Estimated by a model fitted to DFT

sapphire (aluminum(III) oxide), F–Na complex (FO–NaAl)
functional: estimated hybrid DFT (HSE06)
remark: shallow levels aren't counted
donor level (+1/0) above Ev: 0.87 eV

α-quartz SiO2 (P3221), interstitial H next to interstitial K
functional: ML-predicted hybrid DFT (HSE06)
remark: shallow levels aren't counted
transition level (0/−2) above Ev: 7.69 eV

2H-aluminium nitride, Mg–O complex (Mg_Al–O_i)
functional: surrogate hybrid DFT (HSE06)
remark: shallow levels aren't counted
transition level (−1/−3) above Ev: 3.69 eV

HfZrO4 (Pc), C on O's site next to interstitial Mn, an ordered alloy
functional: surrogate hybrid DFT (HSE06)
remark: shallow levels aren't counted
transition level (+8/+5) above Ev: 2.04 eV

m-zirconium(IV) oxide, Hf–Li complex (Hf_Zr–Li_i)
functional: ML-hybrid DFT (HSE06)
remark: shallow levels aren't counted
transition level (+1/−1) above Ev: 5.06 eV

zincblende carborundum, F–Se complex (FC–SeC)
functional: surrogate hybrid DFT (HSE06)
remark: shallow levels aren't counted
triple donor level (+3/+2) above Ev: 1.74 eV

polar orthorhombic hafnium(IV) oxide (Pca21, orthorhombic), Mo–Zr complex (MoHf–ZrHf)
functional: estimated hybrid DFT (HSE06)
remark: shallow levels aren't counted
transition level (−4/−5) above Ev: 5.95 eV

wurtzite gallium mononitride, C–F complex (C_N–F_i)
functional: estimated hybrid DFT (HSE06)
remark: shallow levels aren't counted
transition level (+2/0) above Ev: 0.92 eV

anatase TiO2 (I41/amd), Ag on Ti's site next to Y on Ti's site
functional: ML-hybrid DFT (HSE06)
remark: shallow levels aren't counted
double acceptor level (−1/−2) above Ev: 1.34 eV

zinc-blende InP (F-43m), Mn on In's site next to a vacancy of In
functional: ML-hybrid DFT (HSE06)
remark: shallow levels aren't counted
donor level (+1/0) above Ev: 0.26 eV

2H-moly disulfide (P63/mmc, hexagonal), Ni–P complex (NiMo–PMo)
functional: ML-hybrid DFT (HSE06)
remark: shallow levels aren't counted
triple acceptor level (−2/−3) above Ev: 1.4 eV

bixbyite diindium trioxide, S–Si complex (SO–SiIn)
functional: estimated hybrid DFT (HSE06)
remark: shallow levels aren't counted
transition level (+5/+3) above Ev: 0.81 eV

β-trisilicon tetranitride (P63/m, hexagonal), Hf–C complex (Hf_Si–C_i)
functional: ML-predicted hybrid DFT (HSE06)
remark: shallow levels aren't counted
double donor level (+2/+1) above Ev: 0.95 eV

cubic scandium sesquioxide, Mn–vacancy complex (MnSc–VO)
functional: ML-hybrid DFT (HSE06)
remark: shallow levels aren't counted
double acceptor level (−1/−2) above Ev: 4.9 eV

diamond cubic elemental silicon (Fd-3m, cubic), Au–Ni complex (Au_Si–Ni_i)
functional: ML-predicted hybrid DFT (HSE06)
remark: shallow levels aren't counted
acceptor level (0/−1) above Ev: 0.61 eV

beta-gallium sesquioxide (C2/m, monoclinic), As–Br complex (AsO–BrO)
functional: surrogate hybrid DFT (HSE06)
remark: shallow levels aren't counted
donor level (+1/0) above Ev: 2.35 eV

sinoite (disilicon dinitride oxide), As–P complex (AsSi–PO)
functional: ML-estimated hybrid DFT (HSE06)
remark: shallow levels aren't counted
transition level (0/−2) above Ev: 4.76 eV

ceria (ceric oxide), Li–Sc complex (LiCe–ScCe)
functional: ML-predicted hybrid DFT (HSE06)
remark: shallow levels aren't counted
acceptor level (0/−1) above Ev: 1.05 eV

rhombohedral LaAlO3 (R-3c), Si on La's site next to interstitial N
functional: estimated hybrid DFT (HSE06)
remark: shallow levels aren't counted
transition level (+6/+4) above Ev: 0.01 eV

rutile germanium(IV) oxide, C–Ga complex (CO–GaGe)
functional: ML-hybrid DFT (HSE06)
remark: shallow levels aren't counted
transition level (+3/+1) above Ev: 1.91 eV

zincblende gallium monoarsenide (F-43m, cubic), Cu–Li complex (Cu_i–Li_i)
functional: ML-estimated hybrid DFT (HSE06)
remark: shallow levels aren't counted
transition level (+2/0) above Ev: 0.96 eV

cuprite red copper oxide, Ga–Sc complex (GaCu–ScCu)
functional: ML-estimated hybrid DFT (HSE06)
remark: shallow levels aren't counted
double donor level (+2/+1) above Ev: 1.07 eV

A-type lanthanum sesquioxide, P–P complex (PLa–PO)
functional: ML-hybrid DFT (HSE06)
remark: shallow levels aren't counted
transition level (+1/−1) above Ev: 3.97 eV

sphalerite (zinc monosulfide), Ta–C complex (Ta_Zn–C_i)
functional: ML-predicted hybrid DFT (HSE06)
remark: shallow levels aren't counted
double donor level (+2/+1) above Ev: 0.36 eV

zinc-blende ZnSe (F-43m), Cu on Zn's site next to Sb on Zn's site
functional: surrogate hybrid DFT (HSE06)
remark: shallow levels aren't counted
acceptor level (0/−1) above Ev: 2.25 eV

magnesium monoxide (MgO) (Fm-3m, cubic), P–Co complex (P_O–Co_i)
functional: ML-estimated hybrid DFT (HSE06)
remark: shallow levels aren't counted
double acceptor level (−1/−2) above Ev: 6.34 eV

cubic yttrium sesquioxide (Ia-3, cubic), Be–Cl complex (BeY–ClO)
functional: estimated hybrid DFT (HSE06)
remark: shallow levels aren't counted
double acceptor level (−1/−2) above Ev: 5.37 eV

CaF2 (Fm-3m), P on F's site next to interstitial F
functional: ML-predicted hybrid DFT (HSE06)
remark: shallow levels aren't counted
transition level (+3/+1) above Ev: 3.52 eV

zincblende boron monoarsenide, La–As complex (La_B–As_i)
functional: ML-predicted hybrid DFT (HSE06)
remark: shallow levels aren't counted
donor level (+1/0) above Ev: 0.79 eV

3C-gallium monophosphide, F–vacancy complex (FP–VP)
functional: surrogate hybrid DFT (HSE06)
remark: shallow levels aren't counted
triple acceptor level (−2/−3) above Ev: 2.2 eV

zirconium(IV) silicate (ZrSiO4) (I41/amd, tetragonal), C–Sr complex (CO–SrSi)
functional: ML-estimated hybrid DFT (HSE06)
remark: shallow levels aren't counted
transition level (+4/+2) above Ev: 2.37 eV

HfSiO4 (I41/amd), Sr on Hf's site next to interstitial Cl
functional: ML-hybrid DFT (HSE06)
remark: shallow levels aren't counted
acceptor level (0/−1) above Ev: 1.4 eV